Approximate values from a learned model for real and hypothetical materials (not calculations):

[ML-DFT (r2SCAN)] ReAgBa2O6 [I4/m]: predicted bandgap = 1.35 eV
[ML-HSE06, on the structure from r²SCAN+U] Cu5Gd5Ra3Ba2B5O25 [P-1]: ε_inf = 3.87
[ML-r²SCAN+U] Ca5Mn4FeO10 [P4/mmm]: predicted bandgap = 1.73 eV
[ML-DFT (r2SCAN)] Al [Fm-3m], dilute Ga solute: solution enthalpy referenced to the pure solute element = 0.30 eV
[ML-DFT (r2SCAN)] AlAg7Ba2 [P-4m2]: E_form = -0.16 eV per atom
[ML-DFT (r2SCAN)] Ca14SbMo17O44 [Cmce]: effective mass of electrons = 4.7 m_0
[ML-hybrid DFT (HSE06)] Bi4Sn3Ti3O18 [C2/m]: predicted bandgap = 3.58 eV
[ML-r²SCAN with HSE06's shift] amorphous Co40In20Ga21Si19 oxide (remark: a learned potential made the glass; this method failed a lab check): predicted Tauc gap = 3.67 eV
[ML-DFT (r2SCAN)] NaCsSi2O5 [Pna21], Si/Na site exchange, charge: 0: defect formation energy E_form of a closely spaced antisite pair = 3.91 eV
[ML-DFT (r2SCAN)] W2Sn2In2Sr2Ba3N12 [C2/c]: ε_inf = 5.57
[ML-r²SCAN+rVV10] SnS2O8 [C2/c]: B0 = 26.5 GPa
[ML-GW (G0W0@r²SCAN)] AlLaS3 [P21/m]: predicted bandgap = 2.96 eV
[ML-r²SCAN+rVV10] C3H2AgN3O2 [P21/c]: effective mass of electrons = 4.3 m_0
[ML-hybrid DFT (HSE06)] Ba2SiBi3SbSe10 [P1], (-111)-oriented surface, from the bulk band edges: ionization energy = 5.49 eV
[ML-DFT (r2SCAN)] Fe3Ta on amorphous SiO2 (remark: a learned potential made the glass): unrelaxed work of separation = 1.92 J m-2
[ML-r²SCAN+rVV10 with HSE06 band edges] P63/mmc Ti(10-11) on F-43m BAs(111)A, fit 2 (remark: this method failed a lab check): n-type Schottky barrier = 0.88 eV
[ML-r²SCAN+rVV10 with HSE06 band edges] ZrTe2 contact to 1L-ZrNCl (remark: this method failed a lab check): n-type Schottky barrier = 0.40 eV
[ML-HSE06 with spin–orbit coupling] Si0.25Ge0.75/Zn0.25Mg0.75S heterostructure (substrate: Si0.5Ge0.5(110)) (remark: this method failed a lab check): conduction band step from Si0.25Ge0.75 to Zn0.25Mg0.75S = 0.32 eV
[ML-DFT (r2SCAN)] Tl3Ru/amorphous ZrO2 gate stack (remark: a learned potential made the glass): unrelaxed work of separation = 0.31 J m-2
[ML-r²SCAN+rVV10] Ag6Be3ZrNa2Br18 [C2]: effective mass of electrons = 7.2 m_0
[ML-r²SCAN+rVV10] HfC(100)/hexagonal NbN(10-10) (remark: this method failed a lab check): interface separation energy = 1.57 J m-2
[ML-DFT (r2SCAN)] Au5LaV4 [P4/mmm]: B0 = 117 GPa
[ML-r²SCAN+rVV10 with HSE06 band edges] Pd(001) deposited on WO3(−101): n-type Schottky barrier = 0.10 eV
[ML-r²SCAN+U] BaErMn2O5 [P-31m] (remark: 4f levels left out): predicted bandgap = 0.34 eV